Machine-learning estimates for possibly hypothetical materials (not simulated directly)

NaLi6TaO6 [R-3m, #166]; ML-HSE06 hybrid DFT; estimated band-gap energy: 5.96 eV
Sr2Cu3Ag3Te6 [I4/mmm, #139]; ML-HSE06 hybrid DFT; estimated band-gap energy: 0.00 eV